Machine-learning estimates, not calculations

The nearest-neighbour pair of a single Mn interstitial and substitutional La on the Hf site in polar orthorhombic HfO2 [Pca21] was studied in ML-estimated HSE06 (remark: shallow levels aren't counted), where its transition level for 0/-1 relative to the VBM equals 3.88 eV. Within surrogate HSE06, the Hf_Ga-Sn_Ga pair in cubic GaP (remark: shallow levels aren't counted) is found to have a transition level above valence band (+2/+1) of 2.18 eV. Within ML-HSE06, the Re_Ga-Si_O pair in β-Ga2O3 [C2/m] (remark: shallow levels aren't counted) is found to have a ε(0/-1) − E_V of 3.84 eV. Interstitial N next to Be on the Si sublattice in 3C-SiC was studied in estimated HSE06 (remark: shallow levels aren't counted), where its 0/-1 level, VBM-referenced equals 1.39 eV. Within estimated HSE06, a vacancy left by a missing N atom adjacent to In on the Ga sublattice in wurtzite GaN (remark: shallow levels aren't counted) is found to have a ε(+3/+2) − E_V of 0.16 eV. Within surrogate HSE06, Ca on Si's site next to P on Si's site in quartz (SiO2) [P3221] (remark: shallow levels aren't counted) is found to have a transition level above valence band (-1/-3) of 7.46 eV. La on Ti's site next to a vacancy of O in anatase TiO2 was studied in ML-HSE06 (remark: shallow levels aren't counted), where its thermodynamic +2/+1 level above the valence band equals 0.87 eV. The first-neighbour pair formed by Ga substituting for Be and an interstitial Cl atom in wurtzite BeO [P63mc] was studied in surrogate HSE06 (remark: shallow levels aren't counted), where its ε(-2/-4) referenced to the valence band edge equals 9.22 eV. Within ML-HSE06, a nearest-neighbor pair of Ti at an Al site and an I atom occupying a N site in wurtzite AlN (remark: shallow levels aren't counted) is found to have a +2/+1 charge-state transition energy above the VBM of 3.4 eV. A complex of Ge at a site normally held by Zn and interstitial Zn at nearest-neighbour separation in wurtzite ZnO was studied in estimated HSE06 (remark: shallow levels aren't counted), where its +2/+1 thermodynamic level (from VBM) equals 2.24 eV. Se at a site normally held by O immediately neighbouring Al substituting for Ga in crystalline InGaZnO4, with Ga and Zn ordered in rows was studied in ML-predicted HSE06 (remark: shallow levels aren't counted), where its energy of the +1/0 transition above the valence band top equals 0.96 eV. Within surrogate HSE06, In on Al's site next to Mg on Al's site in alpha-Al2O3 [R-3c] (remark: shallow levels aren't counted) is found to have a +1/0 level relative to the VBM of 0.3 eV.